Estimated by a model fitted to DFT

## baddeleyite-type HfO$_{2}$, Li$_{Hf}$–Ti$_{Hf}$
ML-predicted HSE results
binding energy of the complex for Li$_{Hf}^{1+}$ + Ti$_{Hf}^{0}$ -> (Li$_{Hf}$–Ti$_{Hf}$)$^{1+}$ (positive = bound): 0.29 eV

## 3C-SiC (space group F-43m), Au on C's site next to Ge on Si's site
ML-estimated HSE results
binding energy of the complex for Au$_{C}^{0}$ + Ge$_{Si}^{0}$ -> (Au$_{C}$–Ge$_{Si}$)$^{0}$ (positive = bound): 0.18 eV